Surrogate-model predictions

{"formula": "c-BAs", "case": "C_i-Fe_i complex", "xc": "surrogate HSE06", "binding energy, neutral complex from neutral partners [eV]": 0.93}
{"formula": "alpha-quartz SiO2", "sg": "P3221", "case": "nearest-neighbor pair of a hydrogen interstitial and a gallium atom occupying a silicon site", "xc": "ML-predicted HSE06", "neutral binding energy [eV]": 6}
{"formula": "crystalline InGaZnO4, with Ga and Zn ordered in rows", "case": "As on O's site next to N on O's site", "xc": "ML-HSE06", "complex binding energy, As_O(0) + N_O(0) → As_O–N_O(0) [eV]": 0.93}
{"formula": "2H-MoS2", "sg": "P63/mmc", "case": "nearest-neighbor pair of a Mo interstitial and Ta substituting for Mo", "xc": "surrogate HSE06", "defect-pair binding energy for Ta_Mo(-1) + Mo_i(+2) → Ta_Mo–Mo_i(+1) [eV]": 1.1}
{"formula": "wurtzite AlN", "case": "As_N-Ta_Al pair", "xc": "ML-predicted HSE06", "binding energy (attraction positive) for As_N(0) + Ta_Al(-2) → As_N–Ta_Al(-2) [eV]": 0.97}
{"formula": "rutile SnO2", "case": "complex of Zn on the Sn sublattice and W at a site normally held by Sn at nearest-neighbour separation", "xc": "surrogate HSE06", "complex binding energy for total charge 0 [eV]": 2.23}
{"formula": "monoclinic HfO2", "sg": "P21/c", "case": "Fe occupying one Hf site and Nb on the Hf sublattice side by side", "xc": "estimated HSE06", "pair binding energy at total charge +2 [eV]": -0.17}
{"formula": "rutile GeO2", "case": "In on Ge's site next to Ti on Ge's site", "xc": "ML-HSE06", "pair binding energy (In_Ge(0) + Ti_Ge(0) → In_Ge–Ti_Ge(0)) [eV]": 0.11}
{"formula": "wurtzite GaN", "case": "Cu interstitial neighboring a vanadium interstitial", "xc": "estimated HSE06 hybrid DFT", "E_bind (isolated defects minus complex) for Fermi level in the middle of the gap [eV]": -0.24}
{"formula": "bulk hexagonal BN", "case": "C at a N site paired with a Li atom at an interstitial site", "xc": "ML-estimated HSE06", "binding energy (positive if they attract) (C_N(-1) + Li_i(+1) → C_N–Li_i(0)) [eV]": 1.8}
{"formula": "alpha-Al2O3", "sg": "R-3c", "case": "substitutional titanium on the aluminum sublattice beside beryllium substituting for aluminum", "xc": "estimated HSE06", "equilibrium binding energy at mid-gap [eV]": 0.77}
{"formula": "4H-SiC", "case": "nearest-neighbour configuration of a single N atom replacing C and Sn on the Si sublattice", "xc": "ML-predicted HSE06", "binding energy associated with N_C(+1) + Sn_Si(0) + 2 e⁻ → N_C–Sn_Si(-1) [eV]": 0.52}
{"formula": "rhombohedral LaAlO3", "case": "Ag on the Al site paired with N substituting for O", "xc": "ML-predicted HSE06", "binding energy (positive if they attract) (Ag_Al(-1) + N_O(+3) → Ag_Al–N_O(+2)) [eV]": 1.71}
{"formula": "diamond", "case": "B_C-Ga_C pair", "xc": "ML-HSE06", "binding energy for B_C(-1) + Ga_C(0) → B_C–Ga_C(-1) [eV]": 0.31}
{"formula": "bixbyite Y2O3", "case": "one B atom in place of a host Y atom and one Sr atom in place of a host Y atom side by side", "xc": "surrogate HSE06", "association energy for B_Y(-1) + Sr_Y(-1) → B_Y–Sr_Y(-2) [eV]": 0.05}
{"formula": "beta-Ga2O3", "case": "nearest-neighbour configuration of the K interstitial and S on the O sublattice", "xc": "estimated HSE06", "pair binding energy (S_O(+2) + K_i(+1) → S_O–K_i(+3)) [eV]": -0.51}
{"formula": "monoclinic ZrO2", "case": "Ba on Zr's site next to interstitial Na", "xc": "surrogate HSE06", "neutral complex dissociation energy [eV]": 3.88}
{"formula": "bixbyite In2O3", "case": "Ta occupying one In site next to the W-on-In substitution", "xc": "estimated HSE06", "pair binding energy at total charge +4 [eV]": -1.14}
{"formula": "zinc-blende GaP", "case": "Fe on Ga's site next to Se on P's site", "xc": "ML-HSE06", "fixed-charge binding energy (q = 0) [eV]": 0.71}
{"formula": "hexagonal La2O3", "case": "C on La's site next to Si on La's site", "xc": "estimated HSE06", "binding energy for C_La(+1) + Si_La(+1) → C_La–Si_La(+2) [eV]": 0.74}
{"formula": "Hf0.5Zr0.5O2 in hafnia's polar orthorhombic form, with Hf and Zr in alternate (001) planes", "case": "Al substituting for Zr in the first coordination shell of In at a site normally held by Zr", "xc": "surrogate HSE06", "complex binding energy for total charge -2 [eV]": 0.03}
{"formula": "wurtzite ZnO", "sg": "P63mc", "case": "Be on Zn's site next to Cl on O's site", "xc": "ML-estimated HSE06", "binding energy (positive if they attract) (between neutral defects) [eV]": 0.41}
{"formula": "ZB GaAs", "case": "O on As's site next to interstitial Be", "xc": "surrogate HSE06", "binding energy in the neutral charge state [eV]": 1.74}
{"formula": "zinc-blende AlAs", "case": "Cu on Al's site next to a vacancy of Al", "xc": "surrogate HSE06", "complex binding energy with E_F at the conduction band's bottom [eV]": -1.68}
{"formula": "hafnon, HfSiO4", "case": "complex of lanthanum replacing a hafnium atom and a beryllium interstitial", "xc": "ML-HSE06", "complex binding energy, La_Hf(-1) + Be_i(0) → La_Hf–Be_i(-1) [eV]": 0.31}
{"formula": "InP", "case": "complex of vanadium in an interstitial position and an O-on-P substitution", "xc": "surrogate HSE06", "complex binding energy ((O_P–vanadium_i)⁺ from O_P⁰ + vanadium_i⁺, energy cost of separating the pair) [eV]": 0.78}
{"formula": "ZrSiO4", "sg": "I41/amd", "case": "Ti on Zr's site next to a vacancy of Si", "xc": "ML-HSE06", "reaction energy gain for Ti_Zr(0) + v_Si(-4) → Ti_Zr–v_Si(-4) [eV]": 0.63}
{"formula": "zinc-blende ZnS", "case": "Ge substituting for Zn adjacent to an interstitial Be atom", "xc": "ML-predicted HSE06", "binding energy (positive if they attract) (Ge_Zn(0) + Be_i(0) → Ge_Zn–Be_i(0)) [eV]": 0.76}
{"formula": "rock-salt MgO", "case": "N substituting for O as a nearest neighbour of S at a site normally held by O", "xc": "ML-estimated HSE06", "Fermi-level-dependent binding energy at the valence band's top [eV]": 0.58}
{"formula": "cubic Sc2O3", "case": "Ti atom occupying a Sc site next to an extra, interstitial Li atom", "xc": "surrogate HSE06", "energy gain upon Ti_Sc(0) + Li_i(+1) → Ti_Sc–Li_i(+1) [eV]": 0.26}
{"formula": "SiGe, ordered as zinc blende (the real alloy is random)", "case": "extra, interstitial Cr atom beside Zn at a Si site", "xc": "estimated HSE06", "binding energy (Fermi level at the valence band's top) [eV]": 1.24}
{"formula": "germanium", "case": "N_Ge substitution next to a Fe interstitial", "xc": "ML-predicted HSE06", "energy gain upon N_Ge(-1) + Fe_i(+1) → N_Ge–Fe_i(0) [eV]": 1.4}